Machine-learning estimates, not calculations

4H-SiC, substitutional phosphorus on the carbon sublattice beside germanium on the carbon site; ML-estimated HSE06 (remark: shallow levels aren't counted); transition level above valence band (+2/+1): 0.09 eV
litharge-type SnO, Ge-on-Sn substitution and one Co atom in an interstitial position on neighbouring sites; ML-predicted HSE06; E_B (neutral): 0.11 eV
β-Ga2O3, complex of a Li interstitial and an O atom at an interstitial site; estimated HSE06 (remark: shallow levels aren't counted); thermodynamic charge transition level (+1/-1) from the valence band: 2.61 eV
rutile SnO2, S_O-V_Sn pair; estimated HSE06; defect-pair binding energy for S_O(+2) + v_Sn(0) → S_O–v_Sn(+2): 6.29 eV